{"formula": "amorphous Ti75B19Ni6 oxynitride with 16% N", "xc": "ML-r²SCAN+rVV10", "remark": "a learned potential made the glass", "formation energy [eV/atom]": -2.78}
{"formula": "amorphous As40Al18Te24Se18", "xc": "ML-r²SCAN+rVV10", "remark": "a learned potential made the glass", "formation energy [eV/atom]": -0.22}
{"formula": "glassy Si-H (27 at.% H, balance Si, 1.923 g/cm3)", "xc": "ML-r²SCAN+rVV10", "remark": "a learned potential made the glass", "formation energy [eV/atom]": 0.22}
{"formula": "glassy Ge₀.₅₄W₀.₂₇Sn₀.₁₉O₂.₂₇", "xc": "ML-r²SCAN+rVV10", "remark": "a learned potential made the glass", "formation energy [eV/atom]": -1.84}